# A fitted model's guesses for real and hypothetical materials (not first-principles results)

| crystal | space group | method | result |
|---|---|---|---|
| LaSc2Rh3 | P-3m1 | ML-r2SCAN meta-GGA | interband ε2 at 1.25 eV 27.9 |
| SrLa₂As₂ | No. 127 | ML-r2SCAN meta-GGA | volume per atom 29.4 A^3/atom |